Surrogate-model predictions (not calculations):

Mn2VSe6 (manganese vanadium selenide) in C2/m, paired V-on-Se and Se-on-V antisites, charge: 0 | ML-r2SCAN+rVV10 | formation energy of a pair of neighbouring anti-site defects 2.88 eV